Machine-learning estimates (not calculations)

When orthorhombic Zn$_3$O$_2$(AsO$_3$) (space group Cmc2$_1$) is calculated with ML-r2SCAN+U and HSE06, the static k value is 9.8.
When CaMoO4 (space group C2/m) is calculated with ML-hybrid DFT (HSE06), the static k value is 6.48.
We ran ML-hybrid DFT (HSE06) on rhombohedral NiZrSnO$_6$ (space group R-3) and found that its static k value is 20.0.
We ran ML-DFT (r2SCAN) on monoclinic BaTa$_4$NiO$_{12}$ (space group P2$_1$/c) and found that its static k value is 31.5.